Machine-learning estimates, not calculations

- h-BN in P63/mmc, Be on B's site next to interstitial O: ML-estimated HSE06 (remark: shallow levels aren't counted) 0/-1 charge-state transition energy above the VBM 1.84 eV
- zinc-blende GaAs, C on Ga's site next to Zr on Ga's site: ML-predicted HSE06 (remark: shallow levels aren't counted) E(+2/0) − E_VBM 0.88 eV
- Hf0.5Zr0.5O2 in hafnia's polar orthorhombic form, with Hf and Zr in alternate (001) planes, substitutional Sc on the Hf sublattice paired with substitutional Sc on the Zr sublattice: ML-HSE06 (remark: shallow levels aren't counted) thermodynamic +1/0 level above the valence band 0.52 eV
- monoclinic ZrO2, single Fe atom replacing Zr as a nearest neighbour of Ge at a site normally held by Zr: ML-HSE06 (remark: shallow levels aren't counted) transition level above valence band (-1/-2) 3.29 eV
- β-Ga2O3, F_O substitutional defect and P on the O sublattice side by side: ML-predicted HSE06 (remark: shallow levels aren't counted) ε(+2/0) − E_V 2.17 eV
- diamond (C), complex of Au substituting for C and Ga at a C site: ML-estimated HSE06 (remark: shallow levels aren't counted) position of the -1/-2 level above the VBM 3.43 eV
- InGaZnO4 in P2/m, Na_Zn-O_i pair, an ordered alloy: estimated HSE06 (remark: shallow levels aren't counted) transition level above valence band (+2/+1) 0.09 eV
- diamond cubic Si in Fd-3m, nearest-neighbor pair of a Co atom at an interstitial site and Bi replacing a Si atom: ML-HSE06 (remark: shallow levels aren't counted) transition level above valence band (+1/0) 0.83 eV
- SiGe, ordered as zinc blende (the real alloy is random), Sc at a site normally held by Si next to Al at a site normally held by Ge: surrogate HSE06 (remark: shallow levels aren't counted) transition level above valence band (0/-1) 0.17 eV
- zinc-blende AlAs, Ca at an Al site beside an Al_As substitution: ML-estimated HSE06 (remark: shallow levels aren't counted) location of ε(-1/-2) above the valence band edge 1.71 eV
- β-Si3N4, substitutional O on the N site directly beside a single Ca atom replacing Si: surrogate HSE06 (remark: shallow levels aren't counted) transition level above valence band (+1/0) 0.64 eV
- wurtzite GaN, nearest-neighbor pair of Li in place of one Ga atom and Hf in place of one Ga atom: ML-predicted HSE06 (remark: shallow levels aren't counted) (+1/0) level measured from the valence band maximum 0.13 eV
- wurtzite AlN, Ta on Al's site next to Zr on Al's site: ML-HSE06 (remark: shallow levels aren't counted) (-1/-2) level measured from the valence band maximum 5.59 eV
- 3C-SiC in F-43m, Sc substituting for Si beside Sb in place of one Si atom: surrogate HSE06 (remark: shallow levels aren't counted) energy of the +1/0 transition above the valence band top 0.12 eV
- hafnon (HfSiO4), N substituting for O and the Fe-on-Hf substitution side by side: ML-estimated HSE06 (remark: shallow levels aren't counted) transition level above valence band (0/-1) 2.01 eV
- hexagonal La2O3, nearest-neighbour pair of Na occupying one La site and Sn at a site normally held by La: ML-estimated HSE06 (remark: shallow levels aren't counted) position of the +1/-1 level above the VBM 1.13 eV
- theta-Al2O3, complex of a Be_Al substitution and a Ni atom at an interstitial site: surrogate HSE06 (remark: shallow levels aren't counted) thermodynamic charge transition level (+1/0) from the valence band 3.07 eV
- fluorite CaF2, interstitial Be atom and Si on the Ca sublattice side by side: surrogate HSE06 (remark: shallow levels aren't counted) (-1/-2) level measured from the valence band maximum 8.37 eV
- 2H-MoS2 in P63/mmc, magnesium on the molybdenum site next to rhenium substituting for molybdenum: ML-HSE06 (remark: shallow levels aren't counted) location of ε(-2/-3) above the valence band edge 1.44 eV
- tetragonal SrTiO3, Fe on the Ti site paired with an extra, interstitial F atom: ML-estimated HSE06 (remark: shallow levels aren't counted) E(0/-1) − E_VBM 0.93 eV
- low quartz (SiO2), nearest-neighbour pair of the B-on-Si substitution and Li substituting for Si: ML-HSE06 (remark: shallow levels aren't counted) ε(+1/0) above the valence band maximum 1.17 eV
- anatase TiO2 in I41/amd, Na_Ti substitutional defect directly beside a single Si atom replacing O: ML-predicted HSE06 (remark: shallow levels aren't counted) transition level for -1/-3 relative to the VBM 3.4 eV
- cassiterite (SnO2), Al substituting for Sn paired with I in place of one O atom: ML-predicted HSE06 (remark: shallow levels aren't counted) +1/0 thermodynamic level (from VBM) 1.02 eV
- zinc-blende InP in F-43m, Ca-on-In substitution in the first coordination shell of one Mg atom in place of a host In atom: ML-HSE06 (remark: shallow levels aren't counted) ε(0/-1) − E_V 0.05 eV
- tungstenite (WS2) in P63/mmc, Na_i defect adjacent to the Ti_W substitutional defect: ML-HSE06 (remark: shallow levels aren't counted) ε(0/-1) − E_V 0.21 eV
- bixbyite In2O3 in Ia-3, La at a site normally held by In and Te substituting for O on neighbouring sites: estimated HSE06 (remark: shallow levels aren't counted) position of the +2/0 level above the VBM 1.45 eV
- bulk 2H-WSe2, Ge_W substitutional defect and a single Al atom replacing W side by side: estimated HSE06 (remark: shallow levels aren't counted) location of ε(0/-1) above the valence band edge 0.24 eV
- orthorhombic Si2N2O, nearest-neighbor pair of a hydrogen interstitial and tellurium in place of one oxygen atom: ML-predicted HSE06 (remark: shallow levels aren't counted) +1/-1 charge-state transition energy above the VBM 3.81 eV
- baddeleyite-type HfO2, nearest-neighbor pair of an extra, interstitial O atom and an In_Hf substitution: ML-estimated HSE06 (remark: shallow levels aren't counted) +1/0 ionization level above the VBM 1.25 eV
- quartz-type GeO2, B on the Ge site paired with P in place of one Ge atom: estimated HSE06 (remark: shallow levels aren't counted) transition level above valence band (+1/0) 1.01 eV
- bixbyite Y2O3, first-neighbour pair formed by substitutional Sn on the Y site and substitutional C on the O site: ML-estimated HSE06 (remark: shallow levels aren't counted) transition level above valence band (-1/-3) 4.97 eV